Rough figures, taken from calculations and perturbed at random

| compound | symmetry | system | theory | remark | result |
|---|---|---|---|---|---|
| low quartz (SiO$_2$) | - | N$_{O}$-V$_{O}$ | approximate hybrid DFT (HSE06) | N_O–v_O(+2) has rearranged away from the named sites | binding energy (positive if they attract) (N_O(0) + v_O(+2) → N_O–v_O(+2)) 1.18 eV |
| Si | - | Al$_{Si}$-V$_{Si}$ | approximate hybrid DFT (HSE06) | - | binding energy (positive if they attract) (Al_Si(-1) + v_Si(+1) → Al_Si–v_Si(0)) 1.9 eV |
| monoclinic ZrO$_2$ | P2$_1$/c, #14 | C$_{O}$-Ca$_{Zr}$ | approximate hybrid DFT (HSE06) | the host may rearrange around C_O–Ca_Zr(+2); the host may rearrange around C_O(+4) | binding energy (positive if they attract) (C_O(+4) + Ca_Zr(-2) → C_O–Ca_Zr(+2)) 2.4 eV |
| monoclinic Ga$_2$O$_3$ | - | Mg$_{Ga}$-Mg$_{Ga}$ | approximate hybrid DFT (HSE06) | - | binding energy (positive if they attract) (Mg_Ga(-1) + Mg_Ga(-1) → Mg_Ga–Mg_Ga(-2)) -0.31 eV |